Machine-learning estimates, not calculations

ZrPtGe(001)/rhombohedral GeTe(11-20) junction by ML-estimated r2SCAN+rVV10 (remark: this method failed a lab check: work of separation) → work of separation W_sep 1.6 J/m²
Fm-3m ScSb(100) on I41/amd ZrSiO4(110) by ML-estimated r2SCAN+rVV10 (remark: this method failed a lab check: work of separation) → work of separation W_sep 0.6 J/m²
LaCrO3(100)/NdGaO3(001) junction by ML-estimated r2SCAN+rVV10 → work of separation W_sep 3.3 J/m²
W(110)/matlockite-type LaOCl(001) by ML-estimated r2SCAN+rVV10 (remark: this method failed a lab check: a work of adhesion's change between two substrates) → work of separation W_sep 0.7 J/m²
Pt2B(0001)/Er(0001) junction by ML-estimated r2SCAN+rVV10 → work of separation W_sep 4.6 J/m²
InTe(100)/ScSe(100) junction by ML-estimated r2SCAN+rVV10 → work of separation W_sep 0.8 J/m²
CaTiO3(010)/hexagonal MoS2(0001) junction by ML-estimated r2SCAN+rVV10 → work of separation W_sep 0.5 J/m²
Ta(110)/rhenium diboride-type ReB2(10−10) by ML-estimated r2SCAN+rVV10 (remark: this method has passed no lab check, and failed one on pairs that react) → work of separation W_sep 6 J/m²
KN3(112)/GaP(100) junction by ML-estimated r2SCAN+rVV10 → work of separation W_sep 0.6 J/m²
MnGa(001)/TiAlN2(001) [rock salt (100)] junction by ML-estimated r2SCAN+rVV10 → work of separation W_sep 2.5 J/m²
ScRh3(110)/Ba3SnO(110) junction by ML-estimated r2SCAN+rVV10 → work of separation W_sep 1.8 J/m²
Hf3Al3C5(0001)/Ba3P4(100) junction by ML-estimated r2SCAN+rVV10 (remark: this method failed a lab check: work of separation) → work of separation W_sep 1.6 J/m²
I4/m Ti5Se4(110) on Pnma Ni2Si(101) by ML-estimated r2SCAN+rVV10 → work of separation W_sep 1.9 J/m²
ZrSiSe(001)/β-W(111) junction by ML-estimated r2SCAN+rVV10 → work of separation W_sep 2 J/m²
NbGa3(001)/SrZnF4(101) junction by ML-estimated r2SCAN+rVV10 (remark: this method failed a lab check: work of separation) → work of separation W_sep 1.1 J/m²
MoN(11-20)/Ge4As2Te7(0001) junction by ML-estimated r2SCAN+rVV10 (remark: this method failed a lab check: work of separation) → work of separation W_sep 1.5 J/m²
ScB12(100)/TaNi2(110) junction by ML-estimated r2SCAN+rVV10 → work of separation W_sep 4.4 J/m²
ZrTe3(001)/δ-NbN(100) junction by ML-estimated r2SCAN+rVV10 → work of separation W_sep 1 J/m²
Al(111)/GeS(100) junction by ML-estimated r2SCAN+rVV10 (remark: this method failed a lab check: work of separation) → work of separation W_sep 0.6 J/m²
Fm-3m KCl(110) on R-3c GaBO3(10-11) by ML-estimated r2SCAN+rVV10 → work of separation W_sep 0.4 J/m²
Pm-3m YPt3(110) on I4/mcm W5Si3(110) by ML-estimated r2SCAN+rVV10 → work of separation W_sep 4.7 J/m²
Zn(0001)/C40-type VSi2(11−21) by ML-estimated r2SCAN+rVV10 (remark: this method has passed no lab check, and failed one on pairs that react) → work of separation W_sep 1.8 J/m²
AuZn(110)/Ga2AsP(100) [zincblende (110)] junction by ML-estimated r2SCAN+rVV10 (remark: this method failed a lab check: work of separation) → work of separation W_sep 1.4 J/m²
I4/mmm Mn2Au(110) on Fd-3m MgCu2(111) by ML-estimated r2SCAN+rVV10 → work of separation W_sep 2.9 J/m²